Surrogate-model predictions for known or invented materials (not first-principles results)

At the ML-r2SCAN+rVV10 level, SrMg$_{2}$As$_{2}$ (strontium magnesium arsenide) [Pnma, No. 62] shows a distance to the next conduction band of 0.06 eV.
According to ML-DFT-r2SCAN, V$_{2}$RuNi$_{3}$ intermetallic [P4mm, No. 99] has a daylight through a 10 nm film of 9.5 %.